TeGa₂ in P6₃/mmc, No. 194; ML-GGA-PBEsol; bulk modulus: 44.5 GPa
non-crystalline Si-Ta-O-N (cation ratio Si:Ta = 70:30, N/(N+O) = 0.2); ML-r2SCAN meta-GGA (remark: a learned potential made the glass); formation energy: -2.46 eV/atom